Surrogate-model predictions

ML-r2SCAN+rVV10 run on SmSF(001) covered by TiSi2(010) [Cmcm] (remark: this method failed a lab check: work of separation) finished: work of interfacial separation = 1.65 J m⁻²
ML-r2SCAN+rVV10 run on SrMoO4(101) covered by BaO(100) finished: work of interfacial separation = 0.57 J m⁻²
ML-r2SCAN+rVV10 run on LiPb(11-20) covered by Pd3Sn(111) finished: work of interfacial separation = 1.81 J m⁻²
ML-r2SCAN+rVV10 run on hexagonal La(0001) covered by CoPt(001) finished: work of interfacial separation = 4.04 J m⁻²